Estimates for ideal, clean interfaces

[ML-estimated r2SCAN+rVV10] Fd-3m MgSc2S4(110) on Cc Cu2GeS3(010): ideal work of separation = 0.7 J m-2